Machine-learning estimates, not calculations

Q: What does ML-HSE06 give for a fluorine atom at an interstitial site beside a zirconium vacancy in monoclinic ZrO2 (remark: shallow levels aren't counted)?
A: The -3/-5 level below the conduction band minimum is 2.5 eV.

Task: estimate the ML-predicted HSE06 result for interstitial Pt with charge +2 in orthorhombic YF3.
Answer: migration barrier 2.03 eV

Q: What does ML-predicted HSE06 give for a vacancy of Si next to interstitial Li in orthorhombic Si2N2O (remark: shallow levels aren't counted)?
A: The thermodynamic +1/0 level above the valence band is 1.22 eV.

Q: What does ML-HSE06 give for one H atom in an interstitial position in the first coordination shell of the Cr interstitial in diamond?
A: The complex binding energy, Cr_i(+2) + H_i(0) → Cr_i–H_i(+2) is 1.56 eV.